Estimates only: a machine-learned model predicted what each named method would give, and no value below is a calculation or measurement. Some random noise has been added.

The short answer is that the estimated DFT (r2SCAN) interfacial work of separation (both surfaces relaxed, impurity retained by the one that binds it more strongly) for corundum-type In₂O₃(0001) coated with Ag(001), with Cl at 3.2 atoms per nm² at the boundary (remark: not checked against measurements) is 0.3 J/m^2.
For single-layer WS₂ containing one Nb atom in place of a host W atom and the Zn adatom as nearest neighbours, the estimated hybrid DFT (HSE06) defect-pair binding energy (all species neutral, positive for attraction) is 2.3 eV.
The trap binding energy (last interstitial only, all species neutral, positive if trapped) that estimated hybrid DFT (HSE06) assigns to the defect in diamond cubic Si made by adding a single C interstitial to the N3V cluster is 1.1 eV.
We consider one Pd atom in an interstitial position in the interfacial region of a-SnO₂/Si(100) (remark: an idealized interface; a learned potential made the glass), for which the estimated DFT (r2SCAN) interface segregation energy (lowest-energy interface site minus semiconductor bulk site) is about -0.3 eV.
[estimated hybrid DFT (HSE06)] The binding energy (positive if they attract) (between neutral defects) for a nearest-neighbor Au_i–Fe_i pair in α-Ge is about 0.8 eV.
According to estimated r2SCAN+rVV10, the work of separation (relaxed, with the impurity staying on whichever surface gives the lower energy) for MoB₂(10-14) coated with In(101), with 4.3 S atoms per square nanometre at the boundary (remark: this method has passed no lab check, and failed one on pairs that react) equals 1.0 J/m^2.
The predicted work of separation for Zn(0001) on LaScO₃(100) with 7.3 atoms/nm² of B where the two meet (remark: this method failed a lab check: a work of adhesion's change between two substrates), using estimated r2SCAN+rVV10, is 0.8 J/m^2.
The estimated r2SCAN+rVV10 prediction for the interfacial work of separation of Mo(110) in contact with Mo-terminated Mo₂B(001) across an interface containing an amount of H equivalent to 0.33 ML (remark: this method has passed no lab check, and failed one on pairs that react) is about 4.9 J/m^2.
Within estimated hybrid DFT (HSE06), the association energy (> 0 is attractive) for neutral pair from neutral constituents for a C_O-Pt_N pair in disilicon dinitride oxide (Cmc21, No. 36) comes to about 1.6 eV.
In the estimated DFT (r2SCAN) description of the W(110)/Ta-terminated tungsten carbide-type TaN(10-12) boundary decorated with Zr at 0.25 monolayer coverage (remark: not checked against measurements), the work of separation (relaxed separated slabs minus the joined interface, per unit area, with the impurity on its preferred side) is 4.4 J/m^2.
As for W(110) on Pd₂Si(10-11) with an amount of N equivalent to 2/3 ML trapped beneath the film (remark: this method has passed no lab check, and failed one on pairs that react), the work of separation (relaxed separated slabs minus the joined interface, per unit area, with the impurity on its preferred side) with estimated r2SCAN+rVV10 comes out at 2.10 J/m^2.
Result for TiN(001)/HfC(001) with 11.7 Cr atoms per square nanometre between film and substrate (remark: this method has passed no lab check, and failed one on pairs that react), estimated r2SCAN+rVV10 level, work of adhesion (energy per area to part the interface into relaxed surfaces, leaving the impurity where the energy is lower): about 3.32 J/m^2.
[estimated hybrid DFT (HSE06)] The binding energy (positive if they attract) (between neutral defects) for the Ca$_{Ge}$-Pt$_{Si}$ associate in zinc-blende SiGe (ordered mixed crystal) is about 1.64 eV.
Density functional theory with estimated hybrid DFT (HSE06) puts the binding energy (positive if they attract) (between neutral defects) for the Fe<sub>i</sub>–Li<sub>Ge</sub> pair in germanium at about 2.2 eV.
Modelling Ge occupying one Si site at the junction of TiPt₃ and Si(111) (remark: an idealized interface) with estimated DFT (r2SCAN), one finds that the solute segregation energy (energy with the dopant at its preferred interface site less that with it in the semiconductor) is 0.1 eV.
The value we adopt for the estimated hybrid DFT (HSE06) pair binding energy for neutral pair from neutral constituents (energy released on pairing) of Be_{W}–F_{i} in 2H-WSe2 is 1.49 eV.
Using estimated hybrid DFT (HSE06), we find that the trapping energy (energy released when the neutral cluster binds one more neutral interstitial) for a dopant-vacancy complex of composition Te2V in elemental silicon-I after capturing an extra Hf atom between lattice sites is about 2.14 eV.
Here the segregation energy (negative when the best interface site is more stable than a site inside the semiconductor) for substitutional Be on the Si site at the interface that Si(100) forms with WC (WC type) (remark: an idealized interface) is given by estimated DFT (r2SCAN) as -3.28 eV.
